Machine-learning estimates, not calculations

compound	functional	work of separation [J/m²]
Pbam Y4C5(100) on Pbam Ru5Si3(110)	ML-r2SCAN+rVV10	2.55
hexagonal chromium disilicide (10-10) deposited on rhombohedral potassium lutetium sulfide (0001)	ML-r2SCAN+rVV10	0.39